Estimates only: a machine-learned model predicted what each named method would give, and no value below is a calculation or measurement. Some random noise has been added.

For a system consisting of the phosphorus-on-Si substitution placed at the Ta2Si-on-Si(100) interface (remark: an idealized interface), the ML-predicted r2SCAN segregation energy (energy change on moving the dopant from inside the semiconductor to its most stable interface site) is -1.1 eV.
Checked the ML-predicted HSE06 complex binding energy for neutral defects (> 0 is attractive) for a complex of a substitutional Pt atom and a substitutional Li atom in silicon-I and got about 1.0 eV.
The ML-predicted r2SCAN functional places the relaxed work of separation (impurity left on the energetically preferred surface) for KCl(001) (rock salt type) coated with Au(111), with 8.6 atoms of sulfur per square nanometre at the boundary (remark: not checked against measurements) at 0.03 J m⁻².
In the ML-predicted HSE06 description of an interstitial nitrogen atom neighboring an interstitial chlorine atom (N_i–Cl_i) in tetragonal strontium titanate, the binding energy E_b (positive = bound) for neutral defects is 1.2 eV.
